Task: estimate the ML-r²SCANh result for MgGeAsP (Cc) (remark: without LO-TO splitting).
Answer: top optical phonon 376 cm⁻¹

Task: estimate the ML-r²SCAN+U result for Sr2AsNbO6 (I4/mmm).
Answer: mean electron mass 0.70 electron masses

Task: estimate the ML-r²SCAN+rVV10 result for amorphous Si–Y–O–N (29.9 at.% Si, 11.1 at.% Y, 24.2 at.% O and 34.8 at.% N) (remark: a learned potential made the glass).
Answer: formation energy -2.06 eV/atom

Task: estimate the ML-DFT (r2SCAN) result for the (112) surface of PbTiO4 (I41/a) (from the bulk band edges).
Answer: ionization potential 7.49 eV

Q: What does ML-r²SCAN+rVV10 give for amorphous Si52Zr41Nb7 oxide (remark: a learned potential made the glass)?
A: The Young's modulus is 81 GPa.

Task: estimate the ML-hybrid DFT (HSE06) result for Na18Mn9SeF35 (P-42m).
Answer: predicted band gap 3.85 eV

Q: What does ML-r²SCAN on a learned potential's paths give for O migration by the interstitial mechanism in Ti6Ga2O (P-3m1) (path: the easiest)?
A: The migration barrier is 1.74 eV.

Q: What does ML-DFT (r2SCAN) give for Mg5Zn4O9 (P-3m1)?
A: The shear modulus is 98 GPa.

Task: estimate the ML-hybrid DFT (HSE06) result for ordered NiHf0.5Zr0.5S3 (Fdd2).
Answer: predicted band gap 1.48 eV

Task: estimate the ML-DFT (r2SCAN) result for a (001) slab of PtIrSb4 (P2/m).
Answer: work function 4.74 eV

Task: estimate the ML-DFT (r2SCAN) result for the amorphous SiO2–Sn3Ir interface (remark: a learned potential made the glass; this method failed a lab check).
Answer: effective work function 4.18 eV

Task: estimate the ML-DFT (r2SCAN) result for a (110) slab of ordered Sc0.25Al0.75NCo2 (Pm-3m).
Answer: surface energy 2.10 J/m²